A fitted model's guesses (not simulated directly)

ML-PBE0 gives TaZrAcO6 (No. 10) (remark: without LO-TO splitting) a top optical phonon of 799 cm⁻¹.
ML-r2SCAN gives Zn2Ba3O5 (No. 4) (remark: without LO-TO splitting) a top optical phonon of 579 cm⁻¹.
ML-r2SCAN predicts that Zn2SrP2 (No. 139) (remark: without LO-TO splitting) has a top optical phonon of 303 cm⁻¹.
ML-r2SCAN+rVV10 predicts that NbSeCl3 (No. 13) (remark: without LO-TO splitting) has a top optical phonon of 389 cm⁻¹.
ML-r2SCAN gives AlLa6Si2 (No. 71) (remark: without LO-TO splitting) a top optical phonon of 256 cm⁻¹.
ML-r2SCAN predicts that RbInP2O7 (P21) (remark: without LO-TO splitting) has a top optical phonon of 1215 cm⁻¹.
ML-r2SCANh gives CsTePbNO4 (Cm) (remark: without LO-TO splitting) a top optical phonon of 1292 cm⁻¹.
ML-r2SCAN predicts that SnAgY3S7 (No. 173) (remark: without LO-TO splitting) has a top optical phonon of 388 cm⁻¹.
ML-r2SCAN gives Sr2KNa2F7 (No. 113) (remark: without LO-TO splitting) a top optical phonon of 402 cm⁻¹.
ML-r2SCAN predicts that Al2Ba2O5 (No. 62) (remark: without LO-TO splitting) has a top optical phonon of 860 cm⁻¹.
ML-r2SCAN+U gives Na2MnS2O8 (No. 15) (remark: without LO-TO splitting) a top optical phonon of 1200 cm⁻¹.
ML-r2SCAN+rVV10 gives Sc6CoTe5 (No. 12) (remark: without LO-TO splitting) a top optical phonon of 277 cm⁻¹.
ML-r2SCAN predicts that In2Ge3Si2O13 (No. 159) (remark: without LO-TO splitting) has a top optical phonon of 1094 cm⁻¹.
ML-r2SCAN+rVV10 predicts that BaRa3Ga4Se4S6 (P-1) (remark: without LO-TO splitting) has a top optical phonon of 391 cm⁻¹.
ML-r2SCAN+rVV10 gives Ca3SbI3 (I4132) (remark: without LO-TO splitting) a top optical phonon of 207 cm⁻¹.
ML-r2SCAN predicts that BiGaTeO6 (C2) (remark: without LO-TO splitting) has a top optical phonon of 705 cm⁻¹.
ML-r2SCAN+rVV10 gives VH12WC10O8 (No. 1) (remark: without LO-TO splitting) a top optical phonon of 3362 cm⁻¹.
ML-r2SCAN+rVV10 gives CdYAgTe3 (No. 63) (remark: without LO-TO splitting) a top optical phonon of 169 cm⁻¹.
ML-r2SCAN+rVV10 predicts that Sn2Mg2Pu (No. 164) (remark: without LO-TO splitting) has a top optical phonon of 228 cm⁻¹.
ML-r2SCAN gives VCs4S5 (No. 12) (remark: without LO-TO splitting) a top optical phonon of 528 cm⁻¹.
ML-r2SCAN predicts that ZrHf4Pb5O15 (No. 152) (remark: without LO-TO splitting) has a top optical phonon of 794 cm⁻¹.
ML-HSEsol gives Pb4BaO5 (No. 85) (remark: without LO-TO splitting) a top optical phonon of 564 cm⁻¹.
ML-r2SCAN+U gives Sn6S11 (No. 1) (remark: without LO-TO splitting) a top optical phonon of 366 cm⁻¹.
ML-r2SCAN+U predicts that MgFe5NiSbS8O4 (R3m) (remark: without LO-TO splitting) has a top optical phonon of 601 cm⁻¹.